Machine-learning estimates for known or invented materials (not calculations)

Task: estimate the ML-r²SCAN with HSE06 band edges result for the Ta₃B₄/Si (111) interface (remark: this method failed a lab check).
Answer: Schottky barrier Φn 0.6 eV

Task: estimate the ML-r²SCAN with HSE06 band edges result for HfOs on Ge(110) (remark: this method failed a lab check).
Answer: Schottky barrier Φn 0.4 eV

Q: What does ML-r²SCAN with HSE06 band edges give for EuSi2 on GaN(000-1) (remark: this method failed a lab check)?
A: The Schottky barrier Φn is 0.7 eV.

Task: estimate the ML-r²SCAN with HSE06 band edges result for the Hf₅Si₃/Si (111) interface, with Be segregation (remark: this method failed a lab check).
Answer: Schottky barrier Φn 0.5 eV

Task: estimate the ML-r²SCAN with HSE06 band edges result for the ReO₃/GaN (10-10) interface (remark: this method failed a lab check).
Answer: Schottky barrier Φn 1.2 eV

Q: What does ML-r²SCAN with HSE06 band edges give for the MgB₂/ZnO (0001) interface (remark: this method failed a lab check)?
A: The Schottky barrier Φn is -0.6 eV.

Q: What does ML-r²SCAN with HSE06 band edges give for the ErS/H-terminated diamond (001) interface (remark: this method failed a lab check; 4f levels left out)?
A: The Schottky barrier Φn is 4.4 eV.

Task: estimate the ML-r²SCAN with HSE06 band edges result for the NbH₂/4H-SiC (0001) interface (remark: this method failed a lab check).
Answer: Schottky barrier Φn 0.6 eV

Q: What does ML-r²SCAN with HSE06 band edges give for VRh on Ge(110) (remark: this method failed a lab check)?
A: The Schottky barrier Φn is 0.6 eV.

Q: What does ML-r²SCAN with HSE06 band edges give for CuS2 on Si(111) (remark: this method failed a lab check)?
A: The Schottky barrier Φn is 0.3 eV.

Task: estimate the ML-r²SCAN with HSE06 band edges result for the Re₃B/c-BN (110) interface (remark: this method failed a lab check).
Answer: Schottky barrier Φn 3.0 eV

Q: What does ML-r²SCAN with HSE06 band edges give for MoN on InGaP2(110) (remark: this method failed a lab check)?
A: The Schottky barrier Φn is 0.8 eV.

Task: estimate the ML-r²SCAN with HSE06 band edges result for the CuAl₂/InGaAs₂ (001) interface (remark: this method failed a lab check).
Answer: Schottky barrier Φn -0.1 eV

Task: estimate the ML-r²SCAN with HSE06 band edges result for IrGe on AlGaSb2(110) (remark: this method failed a lab check).
Answer: Schottky barrier Φn 0.4 eV

Task: estimate the ML-r²SCAN with HSE06 band edges result for the Mg₅Ga₂/Si (001) interface, with Ir segregation (remark: this method failed a lab check).
Answer: Schottky barrier Φn 0.4 eV

Q: What does ML-r²SCAN with HSE06 band edges give for the Ta₃Sn/GaN (0001) interface (remark: this method failed a lab check)?
A: The Schottky barrier Φn is 0.5 eV.